| compound | space group | method | formation enthalpy [eV atom⁻¹] |
|---|---|---|---|
| PuTl2Li2S4 | C2/m, monoclinic | ML-DFT-r2SCAN | -1.28 |
| Zn5Ni6Nb | Pnma, orthorhombic | ML-DFT-r2SCAN | -0.22 |
| La3PdS3Sb2 | P-62m | ML-DFT-r2SCAN | -1.73 |
| ordered Hf0.5Ti0.5O2 | I41/a, tetragonal | ML-DFT-HSE06 | -3.44 |
| K10W3O14 | P2 | ML-DFT-r2SCAN | -2.15 |
| thallium tetrafluoroaluminate (TlAlF4) | I4/mcm, tetragonal | ML-DFT-r2SCAN | -3.25 |
| Ni2Y2O7 | Fd-3m, cubic | ML-DFT-r2SCAN | -2.25 |
| La4Mg2MoPt2O15 | C2 | ML-DFT-r2SCAN | -2.65 |
| In3CoCr2 | Aea2, orthorhombic | ML-DFT-r2SCAN | 0.09 |
| TaFe4Si | P63mc | ML-DFT-r2SCAN | -0.20 |
| Sn5InPt3 | Imm2, orthorhombic | ML-DFT-r2SCAN | -0.45 |
| NiCu3Au2 | Cmmm | ML-DFT-r2SCAN | 0.01 |
| YAs3Se6 | P21/m, monoclinic | ML-r2SCAN+rVV10 | -0.60 |
| Sn6Sc3Zr2Y | P4mm, tetragonal | ML-DFT-r2SCAN | -0.63 |
| BiK2La2Sb3 | Pm, monoclinic | ML-r2SCAN+rVV10 | -0.97 |
| SrNi2Ta2O8 | R-3, rhombohedral | ML-r2SCAN+U | -2.61 |
| Pr9Sr6Ge3N5 | Pmn21, orthorhombic | ML-r2SCAN+rVV10 | -0.90 |
| ThBC | I4/m, tetragonal | ML-r2SCAN+rVV10 | -0.53 |
| SnPtRhSb | Pmn21, orthorhombic | ML-r2SCAN+rVV10 | -0.54 |
| Y15Mg2Co6Cu | I4/mcm | ML-DFT-r2SCAN | -0.07 |
| Y3Sc5Al4Si8 | P2/m | ML-DFT-r2SCAN | -0.70 |
| Sr2ZnO2ICl | R-3 | ML-r2SCAN+rVV10 | -2.41 |
| IrAg9Cu31GaTi | Cmm2, orthorhombic | ML-DFT-PBEsol | 0.02 |
| Rb2Na2CdGeBr8 | C2/c | ML-r2SCAN+rVV10 | -1.43 |